Predictions of a model fitted to DFT for known or invented materials

Compound	Functional	Density [g/cm³]
amorphous Si50Mg28Sc22 oxynitride with 34% N	an ML model of a learned potential	3.01
amorphous As36Sb18Se24Ga22	an ML model of a learned potential	5.08
melt-quenched amorphous Se₆₅Ge₁₅As₁₃Ga₇	an ML model of a learned potential	4.16
amorphous Mg48La42Si6Ta4 oxide	an ML model of a learned potential	5.00